# Machine-learning estimates (not first-principles results)

Calculations on Sr0.5Ca0.5HfO3/Ca0.5Pb0.5SnO3 on KTaO3(001) with an ML model of a dielectric-dependent hybrid+SOC (remark: this method failed a lab check) yield an electron barrier from the first layer into the second of -1.9 eV.
Calculations on LaGaO3/AgTaO3 on LaScO3(001) with an ML model of a dielectric-dependent hybrid+SOC (remark: this method failed a lab check) yield an electron barrier from the first layer into the second of -1.5 eV.
Calculations on the YAlO₃/Ca₀.₅Ba₀.₅ZrO₃ interface, (001) orientation, at the in-plane lattice constant of SrZr₀.₇₅Sn₀.₂₅O₃ with an ML model of a dielectric-dependent hybrid+SOC (remark: this method failed a lab check) yield an electron barrier from the first layer into the second of -1.2 eV.
Calculations on the β-Ga₂O₃/β-Ga₀.₅Al₁.₅O₃ interface, (2̄01) orientation, at the in-plane lattice constant of β-Al₁.₅In₀.₅O₃ with an ML model of a dielectric-dependent hybrid+SOC (remark: this method failed a lab check) yield an electron barrier from the first layer into the second of 1.2 eV.